{"compound": "Na2RuO3", "space_group": "P63/m", "method": "ML-HSE", "predicted band gap [eV]": 2.54}
{"compound": "CuGaS2 (110) grown on NdOCl (001)", "method": "ML-r2SCAN+rVV10", "remark": "this method failed a lab check", "work of separation [J/m²]": 0.30}
{"compound": "Li2FeTiO4", "space_group": "I-4m2", "method": "ML-r2SCAN+U", "predicted band gap [eV]": 1.14}
{"compound": "BaHf2B3MoPt9", "space_group": "P4/mmm", "method": "ML-r²SCAN", "predicted band gap [eV]": 0.00}
{"compound": "K3Sb", "space_group": "P63/mmc", "method": "ML-r2SCAN+rVV10", "remark": "without LO-TO splitting", "top optical phonon [cm⁻¹]": 129}
{"compound": "LaP7", "space_group": "P21/c", "system": "C on P's site", "method": "ML-r2SCAN with HSE06 band edges", "remark": "further charges may be stable", "transition level above valence band (0/-1) [eV]": 0.47}
{"compound": "ordered Cd0.75Zn0.25O", "space_group": "Pmn21", "method": "ML-r²SCAN", "electronic permittivity by r2SCAN": 6.04}
{"compound": "(101)-oriented FePd3 surface", "space_group": "I4/mmm", "method": "ML-BEEF-vdW, on RPBE's structures", "adsorption energy of H by BEEF-vdW [eV]": -0.31}